Values estimated by a neural network for possibly hypothetical materials (not first-principles results).

## Fe65B13N15H7 glass (at.%, ρ = 2.270 g/cm³)
ML-r2SCAN+rVV10 results
remark: a learned potential made the glass
Young's modulus: 197 GPa

## ordered Mg0.5Cd0.5SiP2 in No. 11
ML-r2SCANh results
electronic permittivity: 8.2

## (0 0 1)-oriented Ca4 Cd1 Se5 surface in No. 119, from the bulk band edges
ML-HSE results
ionization potential: 5.95 eV

## C1 Cl1 Y1 in No. 63
ML-vdW-DF-cx results
formation energy: -1.38 eV per atom

## Cr3 Cu1 N6 Th3 in No. 4
ML-HSE results
estimated band gap: 0.17 eV

## AgVF6 in R-3m
ML-r²SCAN results
mean electron effective mass: 11.6 electron masses

## Hf49As51 glass (at.%)
ML-r2SCAN+rVV10 results
remark: a learned potential made the glass
Young's modulus: 97 GPa

## tungsten disulphide in No. 194, vanadium replacing W
ML-r²SCAN results
remark: further charges may be stable
transition level above valence band (0/-1): 0.12 eV